Machine-learning estimates, not calculations

Within ML-estimated r2SCAN+rVV10, P63/mmc Ru(10-10) on P-421c Pd4Se(001) is found to have a separation work of 4.12 J/m^2.
P63/mmc Re(10-10) on P213 CoSi(110) was studied in ML-estimated r2SCAN+rVV10, where its separation work equals 4.22 J/m^2.
a cubic SrTl(100)/monoclinic Al2O3(100) junction was studied in ML-estimated r2SCAN+rVV10 (remark: this method failed a lab check: work of separation), where its separation work equals 0.6 J/m^2.
Within ML-estimated r2SCAN+rVV10, a tetragonal Ba2SnO4(001)/cubic CdS(100) junction is found to have a separation work of 0.83 J/m^2.
a β-Co(100)/trigonal SiTe2(10-10) junction was studied in ML-estimated r2SCAN+rVV10, where its separation work equals 2.63 J/m^2.
Within ML-estimated r2SCAN+rVV10, Pnma PtSi(100) on P-62m TaN(10-10) is found to have a separation work of 3.47 J/m^2.
a tetragonal Y2BiO2(101)/hexagonal PrBr3(10-10) junction was studied in ML-estimated r2SCAN+rVV10 (remark: this method failed a lab check: work of separation), where its separation work equals 0.6 J/m^2.
Cu(111) on V-ended V3Si(001) was studied in ML-estimated r2SCAN+rVV10 (remark: this method has passed no lab check, and failed one on pairs that react), where its ideal work of separation (W_sep) equals 3.2 J/m^2.
Within ML-estimated r2SCAN+rVV10, Fm-3m NdTe(100) on Fm-3m ErAs(100) is found to have a separation work of 1.03 J/m^2.
Fm-3m Pt(111) on P63/mmc Ta4AlC3(0001) was studied in ML-estimated r2SCAN+rVV10, where its separation work equals 5.91 J/m^2.
Within ML-estimated r2SCAN+rVV10, a trigonal Se(10-10)/monoclinic ZrS3(001) junction is found to have a separation work of 0.24 J/m^2.
Within ML-estimated r2SCAN+rVV10, Im-3m Cr(100) on Pbam PbZrO3(001) (remark: this method failed a lab check: work of separation) is found to have a separation work of 2.03 J/m^2.
Within ML-estimated r2SCAN+rVV10, Pm-3m PrB6(111) on Pm-3m MgPd(111) is found to have a separation work of 2.04 J/m^2.
Within ML-estimated r2SCAN+rVV10, an inverse perovskite Ti3AlN(110)/cubic Li2Se(110) junction (remark: this method failed a lab check: work of separation) is found to have a separation work of 1.76 J/m^2.
Within ML-estimated r2SCAN+rVV10, Fm-3m Co(110) on P63/mmc Lu(10-11) is found to have a separation work of 4 J/m^2.
P4/mmm FePt(101) on P4/mbm Hf3Si2(100) was studied in ML-estimated r2SCAN+rVV10, where its separation work equals 3.74 J/m^2.